Surrogate-model predictions

Crystal & Symmetry & System & Functional & Result \\
\hline
wurtzite AlN & P63mc & Lu on Al's site next to interstitial K & ML-predicted HSE & complex binding energy (Lu_Al⁰ + K_i¹⁻ -> (Lu_Al-K_i)¹⁻, positive means attraction) 0.65 eV \\
hexagonal La2O3 & P-3m1 & C on O's site next to Hf on La's site & ML-estimated HSE & complex binding energy (C_O⁶⁺ + Hf_La¹⁺ -> (C_O-Hf_La)⁷⁺, positive means attraction) 0.24 eV \\
cuprite copper(I) oxide & - & complex formed by nitrogen on the oxygen site and germanium on the copper site & surrogate HSE & complex binding energy (Ge_Cu¹⁺ + N_O⁰ -> (Ge_Cu-N_O)¹⁺, positive means attraction) 0.57 eV \\
diamond cubic silicon & #227 & complex formed by a manganese interstitial and a substitutional bismuth atom & ML-estimated HSE & complex binding energy (neutral defects, positive means attraction) 0.44 eV \\
3C-silicon carbide & - & complex formed by an iron interstitial and phosphorus on the carbon site & surrogate HSE & complex binding energy (P_C¹⁺ + Fe_i⁰ -> (P_C-Fe_i)¹⁺, positive means attraction) 0.12 eV \\
cubic scandia & #206 & complex formed by tin on the scandium site and lithium on the scandium site & estimated HSE & complex binding energy (Li_Sc⁰ + Sn_Sc¹⁺ -> (Li_Sc-Sn_Sc)¹⁺, positive means attraction) 0.27 eV \\
tungstenite (tungsten disulfide) & #194 & complex formed by a cobalt interstitial and tantalum on the tungsten site & ML-estimated HSE & complex binding energy (neutral defects, positive means attraction) 1.85 eV \\
anatase titanium dioxide & #141 & complex formed by a hydrogen interstitial and zinc on the titanium site & surrogate HSE & complex binding energy (neutral defects, positive means attraction) 2.83 eV \\
cubic zinc telluride & - & complex formed by a cobalt interstitial and tin on the zinc site & ML-predicted HSE & complex binding energy (Sn_Zn⁰ + Co_i¹⁺ -> (Sn_Zn-Co_i)¹⁺, positive means attraction) 0.27 eV \\
zinc blende indium phosphide & - & complex formed by zinc on the indium site and lithium on the indium site & ML-estimated HSE & complex binding energy (Li_In⁰ + Zn_In¹⁻ + h⁺ -> (Li_In-Zn_In)⁰, positive means attraction) 0.53 eV \\
hexagonal boron nitride & - & complex formed by strontium on the boron site and fluorine on the nitrogen site & estimated HSE & complex binding energy (Fermi level at the conduction band minimum, positive means attraction) 3.21 eV \\
monoclinic hafnia & #14 & complex formed by a beryllium interstitial and carbon on the hafnium site & estimated HSE & complex binding energy (C_Hf²⁻ + Be_i²⁺ -> (C_Hf-Be_i)⁰, positive means attraction) 3.49 eV \\
hexagonal gallium nitride & - & complex formed by a nitrogen self-interstitial and a chromium interstitial & estimated HSE & complex binding energy (Cr_i²⁺ + N_i¹⁺ -> (Cr_i-N_i)³⁺, positive means attraction) 0.26 eV \\
zinc blende cadmium telluride & - & complex formed by a copper interstitial and gallium on the cadmium site & estimated HSE & complex binding energy (neutral defects, positive means attraction) -0.19 eV \\
alpha-tin monoxide & #129 & complex formed by niobium on the tin site and sodium on the tin site & surrogate HSE & complex binding energy (Fermi level at the valence band maximum, positive means attraction) 0.31 eV \\
zincite (zinc oxide) & - & complex formed by a fluorine interstitial and rhenium on the zinc site & surrogate HSE & complex binding energy (Fermi level in the middle of the gap, positive means attraction) 1.49 eV \\
rhombohedral LaAlO3 & R-3c & Ti on Al's site next to interstitial Cr & estimated HSE & complex binding energy (Ti_Al⁰ + Cr_i⁰ -> (Ti_Al-Cr_i)⁰, positive means attraction) 0.5 eV \\
bixbyite indium(III) oxide & - & complex formed by a nickel interstitial and beryllium on the indium site & surrogate HSE & complex binding energy (Be_In¹⁻ + Ni_i²⁺ -> (Be_In-Ni_i)¹⁺, positive means attraction) 1.93 eV \\
rutile tin dioxide & - & complex formed by zinc on the tin site and barium on the tin site & estimated HSE & complex binding energy (Ba_Sn¹⁻ + Zn_Sn²⁻ -> (Ba_Sn-Zn_Sn)³⁻, positive means attraction) 0.21 eV \\
zinc blende gallium arsenide & - & complex formed by carbon on the arsenic site and bromine on the arsenic site & ML-HSE & complex binding energy (Fermi level at the valence band maximum, positive means attraction) 0.6 eV \\
α-quartz silica & #154 & complex formed by a potassium interstitial and phosphorus on the silicon site & ML-HSE & complex binding energy (Fermi level at the valence band maximum, positive means attraction) -1.16 eV \\
α-germanium & - & complex formed by a lithium interstitial and a substitutional phosphorus atom & ML-predicted HSE & complex binding energy (Fermi level in the middle of the gap, positive means attraction) -0.38 eV \\
baddeleyite (zirconium dioxide) & - & complex formed by a copper interstitial and cadmium on the zirconium site & ML-predicted HSE & complex binding energy (Fermi level in the middle of the gap, positive means attraction) 1.2 eV \\
cubic diamond (carbon) & - & complex formed by a carbon self-interstitial and a substitutional sodium atom & estimated HSE & complex binding energy (Na_C³⁻ + C_i⁰ -> (Na_C-C_i)³⁻, positive means attraction) 2.73 eV \\
hafnon (hafnium silicate) & - & complex formed by scandium on the silicon site and antimony on the silicon site & ML-estimated HSE & complex binding energy (Sb_Si¹⁺ + Sc_Si¹⁻ -> (Sb_Si-Sc_Si)⁰, positive means attraction) 0.3 eV \\
2H-molybdenum disulphide & - & complex formed by a nitrogen interstitial and yttrium on the molybdenum site & estimated HSE & complex binding energy (neutral defects, positive means attraction) 1.64 eV \\
InGaZnO4 & P2/m & Hf on In's site next to P on Ga's site, an ordered alloy & ML-estimated HSE & complex binding energy (Fermi level in the middle of the gap, positive means attraction) -0.35 eV \\
beta-gallium(III) oxide & - & complex formed by a gallium self-interstitial and molybdenum on the gallium site & estimated HSE & complex binding energy (Fermi level at the host's own trapped hole's level, positive means attraction) -2.8 eV \\
beta-silicon nitride & #176 & complex formed by a vanadium interstitial and phosphorus on the silicon site & ML-predicted HSE & complex binding energy (neutral defects, positive means attraction) 3.15 eV \\
ceria (cerium dioxide) & #225 & complex formed by indium on the cerium site and fluorine on the oxygen site & ML-predicted HSE & complex binding energy (F_O¹⁺ + In_Ce¹⁻ -> (F_O-In_Ce)⁰, positive means attraction) 0.43 eV \\
rock salt magnesium oxide & - & complex formed by tellurium on the oxygen site and selenium on the oxygen site & estimated HSE & complex binding energy (Se_O¹⁺ + Te_O²⁺ -> (Se_O-Te_O)³⁺, positive means attraction) 0.8 eV \\
alpha-Al2O3 & R-3c & Fe on Al's site next to interstitial Be & ML-predicted HSE & complex binding energy (Fe_Al²⁻ + Be_i⁰ -> (Fe_Al-Be_i)²⁻, positive means attraction) 1.06 eV \\